These calculated values have been blurred a little, so none is exact

Within approximate HSE06, Mg on Si's site next to S on O's site in alpha-quartz SiO2 in P3221 is found to have an association energy (positive if bound) for ($\mathrm{Mg_{Si}}$-$\mathrm{S_{O}}$) (q = -1) formed from $\mathrm{Mg_{Si}}$ (q = -1) + $\mathrm{S_{O}}$ (q = 0) of 1.94 eV.

Within approximate HSE06, the Mg-H pair ($\mathrm{Mg_{Al}}$–$\mathrm{H_{i}}$) in wurtzite AlN in P6$_3$mc is found to have an association energy (positive if bound) for ($\mathrm{Mg_{Al}}$-$\mathrm{H_{i}}$) (q = -2) formed from $\mathrm{Mg_{Al}}$ (q = -1) + $\mathrm{H_{i}}$ (q = -1) of -0.71 eV.